Within ML-r²SCAN+rVV10 with HSE06 band edges, tin at the indium position (Sn$_\text{In}$) in In$_{8}$As$_{7}$P in F$\bar{4}$3m (remark: further charges may be stable) is found to have a (+/0) defect level above the top of the valence band of 0.5 eV.
Within ML-r2SCAN, a film of CuS on InAlAs$_{2}$(110) is found to have a specific interface energy γ$_{i}$ of 0.2 J m-2.
Within ML-HSE06, a (11$\bar{2}$0) slab of Ba$_{3}$AgLaO$_{6}$ in R$\bar{3}$c (from the bulk band edges) is found to have an ionization potential (IP) of 4.1 eV.
LuCo$_{4}$Al$_{8}$ in I4/mmm was studied in ML-r2SCAN, where its plasma frequency equals 3.6 eV.
An isolated Mg impurity in bcc Mo was studied in ML-r2SCAN, where its enthalpy of solution from the pure element equals 0.8 eV.
The (110) surface of C16H17NO in P21 was studied in ML-r²SCAN+rVV10, where its ionization potential (IP) equals 5.4 eV.
Within ML-r²SCAN+U+rVV10, PdPtTe$_{3}$ in R3m is found to have a shear modulus μ of 27 GPa.
CaLaV2O6 in R-3m was studied in ML-r²SCAN+U, where its plasma frequency equals 1.2 eV.
a cubic Xe(100)/tetragonal CuInSe$_{2}$(110) junction was studied in ML-r²SCAN+rVV10 with HSE06 band edges, where its valence band lineup (Xe measured from CuInSe$_{2}$) equals -2.8 eV.
A (102) slab of KRbO in Pnma was studied in ML-r2SCAN, where its specific surface energy equals 0.3 J m-2.
Ca$_{4}$ZnO$_{5}$ in C2/m was studied in ML-r2SCAN, where its clamped-ion permittivity ε$_{∞}$ computed with the r2SCAN functional equals 3.8.
a film of Pt$_{3}$Zn on ZnO(000$\bar{1}$) was studied in ML-r²SCAN with HSE06 band edges (remark: this method failed a lab check), where its n-type Schottky barrier height equals 0.2 eV.
W/Zn site exchange in zinc tungsten carbide ZnWC2 in P6_3mc, #186 (charge: 0) was studied in ML-r2SCAN, where its energy cost of swapping two nearby atoms equals 3.3 eV.
Within ML-r²SCAN+U, a (201) slab of Sm$_{2}$GeO$_{5}$ in Pnma (remark: 4f levels left out) is found to have an ionization potential (IP) of 6.2 eV.
the AlSb$_{0.375}$As$_{0.625}$–Ge$_{0.46875}$Si$_{0.53125}$ heterointerface (substrate: Si(001)) was studied in ML-HSE06+SOC (remark: this method failed a lab check), where its conduction band lineup (Si$_{0.53125}$Ge$_{0.46875}$ measured from AlAs$_{0.625}$Sb$_{0.375}$) equals 0.1 eV.
non-crystalline B$_{0.3}$Hf$_{0.27}$Te$_{0.25}$Al$_{0.18}$O$_{1.76}$ was studied in ML-r²SCAN+rVV10 (remark: a learned potential made the glass), where its mass density ρ$_{m}$ equals 5.4 g cm⁻³.